Learned estimates of DFT results for possibly hypothetical materials.

[ML-DFT (r2SCAN)] Ta-Ga-Al-O glass (cation ratio Ta:Ga:Al = 60:22:18) (remark: a learned potential made the glass): dielectric constant κ (static) = 13.8
[ML-DFT (r2SCAN)] Al-Mg-P-O glass (cation ratio Al:Mg:P = 50:29:21) (remark: a learned potential made the glass): dielectric constant κ (static) = 7.35
[ML-DFT (r2SCAN)] amorphous Ge46S39Te15 (remark: a learned potential made the glass): dielectric constant κ (static) = 18.9
[ML-DFT (r2SCAN)] W-Hf-Bi-O glass (cation ratio W:Hf:Bi = 38:36:26) (remark: a learned potential made the glass): dielectric constant κ (static) = 16.0
[ML-DFT (r2SCAN)] amorphous Nb43Ti38Li19 oxide (remark: a learned potential made the glass): dielectric constant κ (static) = 25.2
[ML-DFT (r2SCAN)] Nb-Zr-Ta-Ge-O glass (cation ratio Nb:Zr:Ta:Ge = 30:30:24:16) (remark: a learned potential made the glass): dielectric constant κ (static) = 18.0
[ML-DFT (r2SCAN)] Ti-Si-Y-O glass (cation ratio Ti:Si:Y = 73:18:9) (remark: a learned potential made the glass): dielectric constant κ (static) = 21.0
[ML-DFT (r2SCAN)] Al-Ti-Hf-O glass (cation ratio Al:Ti:Hf = 41:37:22) (remark: a learned potential made the glass): dielectric constant κ (static) = 17.3
[ML-DFT (r2SCAN)] antimony-tellurium-selenium-sulfur glass (16 at.% Sb, 34 at.% Te, 21 at.% Se and 29 at.% S) (remark: a learned potential made the glass): dielectric constant κ (static) = 23.8
[ML-DFT (r2SCAN)] amorphous Si41Zr32La22Hf5 oxynitride with 46% N (remark: a learned potential made the glass): dielectric constant κ (static) = 18.9
[ML-DFT (r2SCAN)] Y-Hf-Al-O glass (cation ratio Y:Hf:Al = 45:39:16) (remark: a learned potential made the glass): dielectric constant κ (static) = 17.6
[ML-DFT (r2SCAN)] amorphous Zr66Mo18Hf16 oxide (remark: a learned potential made the glass): dielectric constant κ (static) = 21.2
[ML-DFT (r2SCAN)] Al₂₅.₅La₉.₇Hf₅.₃O₅₁.₈N₇.₇ glass (remark: a learned potential made the glass): dielectric constant κ (static) = 14.5
[ML-DFT (r2SCAN)] amorphous Si0.74Ba0.26O0.89N0.57 (remark: a learned potential made the glass): dielectric constant κ (static) = 9.3
[ML-DFT (r2SCAN)] (Ge₀.₅₄Ti₀.₄₆)O₂ glass (remark: a learned potential made the glass): dielectric constant κ (static) = 11.6
[ML-DFT (r2SCAN)] antimony-selenium-sulfur glass (13 at.% Sb, 56 at.% Se and 31 at.% S) (remark: a learned potential made the glass): dielectric constant κ (static) = 10.5
[ML-DFT (r2SCAN)] silver-arsenic-selenium glass (32 at.% Ag, 10 at.% As and 58 at.% Se) (remark: a learned potential made the glass): dielectric constant κ (static) = 21.1
[ML-DFT (r2SCAN)] amorphous N61Ta39 oxide (remark: a learned potential made the glass): dielectric constant κ (static) = 14.4
[ML-DFT (r2SCAN)] Zr₂₃.₂Si₁₀.₉O₆₁.₃N₄.₆ glass (remark: a learned potential made the glass): dielectric constant κ (static) = 16.1
[ML-DFT (r2SCAN)] germanium-tellurium-sulfur glass (35 at.% Ge, 34 at.% Te and 31 at.% S) (remark: a learned potential made the glass): dielectric constant κ (static) = 15.2
[ML-DFT (r2SCAN)] Zn-Ba-Al-P-O glass (cation ratio Zn:Ba:Al:P = 53:20:19:8) (remark: a learned potential made the glass): dielectric constant κ (static) = 11.4
[ML-DFT (r2SCAN)] amorphous Si74Ti16Al10 oxynitride with 20% N (remark: a learned potential made the glass): dielectric constant κ (static) = 6.54
[ML-DFT (r2SCAN)] Al₂₃.₆Hf₁₅.₇O₄₈.₆N₁₂.₁ glass (remark: a learned potential made the glass): dielectric constant κ (static) = 13.9
[ML-DFT (r2SCAN)] amorphous Si61Co39 oxynitride with 24% N (remark: a learned potential made the glass): dielectric constant κ (static) = 7.36
[ML-DFT (r2SCAN)] amorphous Y57Pb43 oxide (remark: a learned potential made the glass): dielectric constant κ (static) = 19.3
[ML-DFT (r2SCAN)] Bi-doped ZrO₂ glass (15 cation % Bi) (remark: a learned potential made the glass): dielectric constant κ (static) = 25.1
[ML-DFT (r2SCAN)] Sn-Al-Zn-Ga-O glass (cation ratio Sn:Al:Zn:Ga = 36:34:24:6) (remark: a learned potential made the glass): dielectric constant κ (static) = 12.3
[ML-DFT (r2SCAN)] Y-Hf-La-Si-O glass (cation ratio Y:Hf:La:Si = 47:31:14:8) (remark: a learned potential made the glass): dielectric constant κ (static) = 18.8
[ML-DFT (r2SCAN)] Si₀.₆₉₆C₀.₁₀₉N₀.₁₉₆:H glass (8 at.% H, mass density 2.586 g cm⁻³) (remark: a learned potential made the glass): dielectric constant κ (static) = 14.9
[ML-DFT (r2SCAN)] Y-Hf-Al-O glass (cation ratio Y:Hf:Al = 49:26:25) (remark: a learned potential made the glass): dielectric constant κ (static) = 16.7
[ML-DFT (r2SCAN)] amorphous Te9Se91 (remark: a learned potential made the glass): dielectric constant κ (static) = 10.2
[ML-DFT (r2SCAN)] Si₃₄.₉La₄.₃O₂₉.₈N₃₁ glass (remark: a learned potential made the glass): dielectric constant κ (static) = 8.7